Machine-learning estimates, not calculations

Compound  Functional  Remark  Ideal work of separation [J m-2]
hexagonal Zr₅Si₃(101̄1)/tetragonal CuAu(110)  ML-predicted r²SCAN+rVV10  -  3.33
tetragonal ZrH₂(112)/cubic ScS(100)  ML-predicted r²SCAN+rVV10  -  1.24
α-Ti₂Se(110)/half-Heusler NdPdBi(110)  ML-predicted r²SCAN+rVV10  this method failed a lab check: work of separation  2.19
orthorhombic PtGe₂(010)/cubic ScPd₃(110)  ML-predicted r²SCAN+rVV10  -  3.19
fcc Au(111)/cubic CuCl(111)A  ML-predicted r²SCAN+rVV10  this method failed a lab check: work of separation  0.56
C15 LuIr₂(100)/A15 Nb₃Au(111)  ML-predicted r²SCAN+rVV10  -  4.86
Pnma CoB(210) on Pm-3m CsPbCl3(110)  ML-predicted r²SCAN+rVV10  this method failed a lab check: work of separation  0.64
cubic BN(110)/tetragonal HfO₂(001)  ML-predicted r²SCAN+rVV10  -  1.47